# Values estimated by a neural network for possibly hypothetical materials

- Mg₂MnUO₆ (space group P2₁/c, #14): ML-r2SCAN+U second-order elastic constant C66 55 GPa
- NbSiRuCo (space group Pmmm, #47): ML-DFT (r2SCAN) second-order elastic constant C66 125 GPa